Estimates, from a fitted model

Table. ML-estimated bandgap [eV].
Cs2AgAuCl5.92Br0.08 (No. 139) = 1.70
SrFe0.85Bi0.15VO5 = 1.86
Rb2Y2PdSe6 = 1.42
Gd0.4La1.6InCuSe5 = 1.37
Dy0.95Ce0.05In3S6 = 1.16
Na2Pd(IBr2)2 = 1.35
FeGe4P4 = 0.94
EuTmZnS3 = 2.04
Ga7Ag3Te8S4 = 1.58
SrGeTeO4.8S1.2 (P312) = 3.61
K3La0.02In0.98F6 = 7.47
B0.9Y0.1PH4NO4F = 7.07
Sr5Ge4W3O22 = 3.71
YBi1.16Sb0.84ClO4 (No. 123) = 2.25
Ca6Ag3P7Cl2O24 = 4.92
CdSn0.75Si0.25N2 = 1.48